Estimates from a network trained on simulations for real and hypothetical materials:

We ran ML-r2SCAN+U on monoclinic Cu₆Al₇GeO₁₅(OH) [Pm] and found that its shear modulus is 68 GPa.
When Ge₇Te₂₃Se₇₀ glass (at.%) is calculated with ML-r²SCAN (remark: a learned potential made the glass), the zero-frequency dielectric constant is 14.3.
When amorphous Si34Hf30Sr22La14 oxide is calculated with ML-r2SCAN with HSE06's shift (remark: a learned potential made the glass; this method failed a lab check), the predicted Eg (Tauc) is 5.95 eV.
When Y2AgAuS4 [P-6m2] is calculated with ML-r2SCAN+rVV10, the Tr(κL)/3 of the isotopically pure material at room temperature (BTE, r2SCAN functional) is 3.9 W/m-K.
When a dilute Si solute on C's site in C [P63/mmc] is calculated with ML-r2SCAN+rVV10, the heat of solution with respect to the pure elemental solute is 2.95 eV.
We ran ML-r²SCAN on the (0001) hexagonal BaZn₂Sn surface [P6₃/mmc] and found that its work function is 1.72 eV.
We ran ML-r2SCAN+rVV10 with HSE06 band edges on tetragonal PtO₂(110) on a tetragonal Sr₂ZnN₂(001) substrate (remark: this method failed a lab check) and found that its n-SBH is 1.17 eV.
We ran ML-r2SCAN+rVV10 on Co(0001) bonded to BN(0001) (layered boron nitride type) (remark: this method failed a lab check) and found that its ideal work of separation (W_sep) is 0.46 J/m².
We ran ML-r2SCAN+rVV10 on triclinic Te₆H₁₀N₄O₈Be₂Zn [P1̄] (remark: without LO-TO splitting) and found that its highest optical phonon frequency at Γ is 3775 cm^-1.
When hexagonal NiZn₂ [P6₃/mmc] is calculated with ML-LDA, the shear modulus is 55 GPa.
We ran ML-r2SCAN+rVV10 on Ag47InS24 [Amm2] and found that its heat of formation is -0.13 eV per atom.
We ran ML-r2SCAN+rVV10 on two-layer As₃Te₄ (remark: this method failed a lab check) and found that its interfacial work of separation is 0.363 J/m².
When Al0.4375Ga0.5625As/In0.0625Al0.9375As on InP(001) is calculated with ML-HSE06 + SOC (remark: this method failed a lab check), the conduction band discontinuity ΔEc (positive if higher in In₀.₀₆₂₅Al₀.₉₃₇₅As) is 0.01 eV.
We ran ML-r2SCAN+rVV10 on monoclinic C₂₆H₃₉Cl₂N₂O₄Tl [C2] and found that its hole mass is 12.9 m_0.
We ran ML-r²SCAN on Tl solute in Ru at 550 K and found that its Gibbs free energy of grain boundary segregation is -0.97 eV.
We ran ML-r²SCAN on amorphous SiO₂/HfO₂ with a mixed-oxide dipole layer (75% Zr, 25% Pa) (remark: a learned potential made the glass; this method failed a lab check; the HfO2 is largely crystalline) and found that its Vth change is -0.096 V.
When monoclinic NiSiS₂ [C2] is calculated with ML-r²SCAN, the optical permittivity ε_opt is 12.9.
We ran ML-r2SCAN+rVV10 on melt-quenched amorphous SiO₂-MgO-HfO₂-ZrO₂ (molar ratio 32:30:23:15) (remark: a learned potential made the glass) and found that its mass density ρm is 4.91 g/cm^3.
We ran an ML model of a dielectric-dependent hybrid + SOC on the KTa₀.₅Sb₀.₅O₃–NaTa₀.₂₅Sb₀.₇₅O₃ heterointerface, coherently strained to (001)-oriented La₀.₅Y₀.₅ScO₃ (remark: this method failed a lab check) and found that its valence band discontinuity ΔEv (positive if higher in KTa₀.₅Sb₀.₅O₃) is 0.00 eV.
When monoclinic Nb₂Se [C2/m] is calculated with ML-PBEsol, the heat of formation is -0.61 eV per atom.
We ran ML-r²SCAN on monoclinic MnNbH₄ [P2₁/c] and found that its predicted band gap is 0.00 eV.
When rhombohedral BeAl₂SiHgO₇ [R3] is calculated with ML-r²SCAN, the optical permittivity ε_opt is 3.14.
When the (023) orthorhombic CsDyCdTe₃ surface [Cmcm] (from the bulk band edges) is calculated with ML-r2SCAN+rVV10 (remark: 4f levels left out), the VBM depth below vacuum is 4.53 eV.
We ran ML-r²SCAN on the (103) tetragonal Mn₁₀Bi₄O₃ surface [I4/mmm] and found that its work function is 3.92 eV.